# A fitted model's guesses for known or invented materials (not calculations)

When amorphous Si38B33Hf29 oxide is calculated with ML-r2SCAN+rVV10 (remark: a learned potential made the glass), the per-atom formation energy is -3.03 eV atom⁻¹.